ML-r2SCAN gives the Sc<sub>2</sub>Rh<sub>3</sub>Ge<sub>5</sub> (11-1) surface (C2/c) a surface energy of 1.13 J/m².

ML-r2SCAN+rVV10 predicts that the Sc<sub>8</sub>TeIrSe<sub>3</sub> (01-12) surface (R-3m) has a surface energy of 0.90 J/m².

ML-r2SCAN gives the (121) surface of Tb5Pd2In4 (Pbam) a surface energy of 1.14 J/m².

ML-r2SCAN gives the Th<sub>3</sub>Sn<sub>2</sub> (310) surface (P4/mbm) a surface energy of 1.20 J/m².